Estimated by a model fitted to DFT

Compound, System, Method, "Binding energy, neutral complex from neutral partners [eV]"
wurtzite ZnO, nearest-neighbor pair of a F interstitial and a Sc_Zn substitution, ML-estimated HSE06, 2.84